Machine-learning estimates, not calculations

surrogate r2SCAN+rVV10 predicts that the tetragonal tantalum arsenide (001)/tetragonal titanium aluminide (101) interface has a W_sep of 4.42 J/m². surrogate r2SCAN+rVV10 gives the C15 ZrW2(111)/cubic PmPo(100) interface a W_sep of 2.54 J/m². surrogate r2SCAN+rVV10 predicts that I4/mmm NbGa3(001) on Fd-3m HfW2(100) has a W_sep of 4.55 J/m². surrogate r2SCAN+rVV10 predicts that P63/mmc Al5C3N(0001) on P-3m1 BaMg2P2(0001) has a W_sep of 0.71 J/m². surrogate r2SCAN+rVV10 gives the cubic thorium mononitride (100)/pyrochlore bismuth ruthenate (100) interface a W_sep of 4.8 J/m². surrogate r2SCAN+rVV10 gives Pm-3m LaCd(110) on Pm-3n V3Si(110) a W_sep of 2.77 J/m². surrogate r2SCAN+rVV10 predicts that the tetragonal dizirconium silicide (101)/cubic dysprosium dihydride (110) interface has a W_sep of 1.88 J/m². surrogate r2SCAN+rVV10 gives the L12 CuAu3(100)/cubic copper niobium selenide (100) interface (remark: this method failed a lab check: work of separation) a W_sep of 1.37 J/m². surrogate r2SCAN+rVV10 predicts that the chalcopyrite silver gallium telluride (110)/rhombohedral RbTbS2(10-14) interface has a W_sep of 0.44 J/m². surrogate r2SCAN+rVV10 predicts that the tetragonal Ca4Sb2O(001)/orthorhombic silver metasilicate (001) interface has a W_sep of 1.54 J/m². surrogate r2SCAN+rVV10 predicts that P21/m In6S7(100) on P-3m1 SrMg2As2(0001) has a W_sep of 0.68 J/m². surrogate r2SCAN+rVV10 gives Im-3m Nb(110) on P4/mmm CoPt(100) a W_sep of 5.24 J/m². surrogate r2SCAN+rVV10 predicts that the tetragonal molybdenum dioxide (001)/NaCl-type ThGe(100) interface has a W_sep of 1.82 J/m². surrogate r2SCAN+rVV10 predicts that the hexagonal Zr3Al3C5(0001)/fcc silver(100) interface has a W_sep of 2.45 J/m². surrogate r2SCAN+rVV10 gives the cubic Laves phase PrPt2(110)/orthorhombic Ag5SbS4(010) interface (remark: this method failed a lab check: work of separation) a W_sep of 2.1 J/m². surrogate r2SCAN+rVV10 gives the hexagonal cobalt(10-11)/monoclinic SrBi2O4(100) interface (remark: this method failed a lab check: work of separation) a W_sep of 0.69 J/m². surrogate r2SCAN+rVV10 predicts that the L12 VRh3(100)/c-BN(100) interface (remark: this method failed a lab check: work of separation) has a W_sep of 4.42 J/m². surrogate r2SCAN+rVV10 predicts that the hexagonal NdGa2(0001)/L10 platinum manganese (110) interface has a W_sep of 3.06 J/m². surrogate r2SCAN+rVV10 gives the monoclinic PbTi3O7(001)/cubic cesium tellurium bromide (111) interface a W_sep of 0.48 J/m². surrogate r2SCAN+rVV10 predicts that the body-centered tetragonal indium(110)/bcc niobium(110) interface has a W_sep of 2.63 J/m². surrogate r2SCAN+rVV10 predicts that Fm-3m DyH2(111) on P63mc ZnO(0001)A (remark: this method failed a lab check: work of separation) has a W_sep of 2.8 J/m². surrogate r2SCAN+rVV10 gives the orthorhombic copper monotelluride (001)/rhombohedral nickel(II) sulfide (11-20) interface a W_sep of 0.41 J/m². surrogate r2SCAN+rVV10 predicts that the fcc palladium(110)/NiAs-type rhodium monotelluride (10-10) interface has a W_sep of 2.54 J/m². surrogate r2SCAN+rVV10 gives the monoclinic Pt3Si(10-1)/orthorhombic Hf3AlN(010) interface a W_sep of 5.62 J/m².